According to ML-r2SCAN, amorphous Co80Cr4Zr16 alloy (remark: a learned potential made the glass; the modulus is about 15% above a fully relaxed glass's) has a Young's modulus of 138 GPa.

At the ML-r2SCAN+rVV10 level, amorphous 78TiO2-18.9La2O3-3Ta2O5 (mol%) (remark: a learned potential made the glass) shows a Young's modulus of 104 GPa.

At the ML-r2SCAN+rVV10 level, amorphous 60B2O3-28Ta2O5-12La2O3 (mol%) (remark: a learned potential made the glass) shows a Young's modulus of 61 GPa.

At the ML-r2SCAN+rVV10 level, amorphous Ta91Y9 oxynitride with 46% N (remark: a learned potential made the glass) shows a Young's modulus of 138 GPa.

According to ML-r2SCAN+rVV10, amorphous C73B19N8 at 2.449 g/cm³ (remark: a learned potential made the glass) has a Young's modulus of 317 GPa.

According to ML-r2SCAN+rVV10, amorphous Si54Fe35Zr11 oxide (remark: a learned potential made the glass) has a Young's modulus of 69 GPa.

According to ML-r2SCAN+rVV10, a-B14C34H52 (ρ = 1.324 g/cm³) (remark: a learned potential made the glass) has a Young's modulus of 38.9 GPa.

At the ML-r2SCAN+rVV10 level, a-Si43Ag20Te37 (remark: a learned potential made the glass) shows a Young's modulus of 44.7 GPa.

At the ML-r2SCAN+rVV10 level, a-Si62N29H9 (ρ = 2.484 g/cm³) (remark: a learned potential made the glass) shows a Young's modulus of 142 GPa.

At the ML-r2SCAN+rVV10 level, a-Si6Sb6Te88 (remark: a learned potential made the glass) shows a Young's modulus of 18.8 GPa.

According to ML-r2SCAN+rVV10, a-Si90C10 (ρ = 2.153 g/cm³) (remark: a learned potential made the glass) has a Young's modulus of 112 GPa.

According to ML-r2SCAN+rVV10, amorphous Sb51Ga7Se42 (remark: a learned potential made the glass) has a Young's modulus of 26.0 GPa.

At the ML-r2SCAN+rVV10 level, a-Zr13Si10Se62S15 (remark: a learned potential made the glass) shows a Young's modulus of 17.4 GPa.

According to ML-r2SCAN+rVV10, amorphous 74.2BaO-22.7HfO2-3.1Lu2O3 (mol%) (remark: a learned potential made the glass) has a Young's modulus of 49.2 GPa.

According to ML-r2SCAN+rVV10, amorphous Si77Ca23 oxide (remark: a learned potential made the glass) has a Young's modulus of 65 GPa.

According to ML-r2SCAN+rVV10, amorphous As23Ge26Sb24Se27 (remark: a learned potential made the glass) has a Young's modulus of 31.9 GPa.